Rough figures, taken from calculations and perturbed at random

Formula	Symmetry	System	Theory	Remark	Result
HfO2	Pca21	first-neighbour pair formed by one C atom in place of a host O atom and a vacant O site	approximate HSE06	-	thermodynamic charge transition level (0/-2) from the valence band 4.54 eV
wurtzite AlN	P63mc	silicon substituting for aluminum next to an extra, interstitial nitrogen atom	approximate HSE06	the host may rearrange around Si_Al–N_i(-2)	0/-2 thermodynamic level (from VBM) 4.58 eV
α-quartz SiO2	-	C on Si's site next to Sn on Si's site	approximate HSE06	-	+1/0 charge-state transition energy above the VBM 1.46 eV
Hf0.5Zr0.5O2 in hafnia's polar orthorhombic form, with Hf and Zr in alternate (001) planes	-	Al on the Zr site next to a Ta atom occupying a Hf site	approximate HSE06	-	(0/-1) level measured from the valence band maximum 5.09 eV
silicon	-	Al_Si substitution paired with Au on the Si site	approximate HSE06	-	(+1/0) level measured from the valence band maximum 0.46 eV
wurtzite GaN	-	nearest-neighbour configuration of substitutional As on the N site and the Mn_Ga substitutional defect	approximate HSE06	-	+1/0 level, VBM-referenced 1.26 eV
4H-SiC	P63mc	C_Si substitution next to substitutional Cl on the C sublattice	approximate HSE06	C_Si–Cl_C(-1) can rearrange into a lower defect; C_Si–Cl_C can rearrange into a lower defect	ε(0/-1) above the valence band maximum 2.79 eV
HfSiO4	I41/amd	Ti substituting for Hf next to B on the Si sublattice	approximate HSE06	-	-2/-3 charge-state transition energy above the VBM 6.67 eV